Estimates, from a fitted model

For each compound: ML-estimated volume per atom [Å^3]; ML-estimated formation enthalpy [eV per atom]; ML-estimated bulk modulus [GPa]
PrInRh | 22.3 -0.71 90
Ge₀.₉Sn₀.₁Te | 27.7 -0.22 35
CsKBH₅ | 16.63 -0.39 14
Sr₃YRhO₆ | 14.18 -2.87 130
CeCoSiH | 15.10 -0.72 90
Ba₂O | 41.3 -1.90 16
BiTeClO₃ | 17.82 -1.20 42
Gd₀.₇₅Y₀.₂₅Cd₄B₃O₁₀ | 11.97 -2.29 130
AgNbMoWO8 | 11.98 -2.11 150
Ba2La2O5 | 19.15 -3.33 90
Ba₀.₁₈Ca₂.₈₂TiSn₂O₉ | 12.09 -2.87 160
Ba₂Be₂Te₃As₆ | 26.6 -0.69 38
Sr₃MnTe₃Se | 32.6 -1.66 39
K6B2Au6Se5S7 | 25.7 -0.64 18
TeCl₂ | 29.7 -0.51 15
BaLaFePd₀.₂Co₀.₈Ge₅.₄₉ | 20.1 -0.53 80
GeMo2O8 | 13.98 -1.89 42
Sc₂HgIF₇ | 17.84 -3.20 44
Te₂Mo₃S₇I₁₀ | 32.9 -0.29 14
K2Er2B2TeO10 | 12.94 -2.72 110
CeAl₅ | 20.2 -0.34 80
BaB₃H₃O₇ [P2₁/c, monoclinic] | 10.01 -2.32 45
BiTl₅Sr₂Br₁₂O₂₄ | 19.26 -0.68 28
MgVS₀.₀₅O₂.₉₅ | 13.17 -2.77 120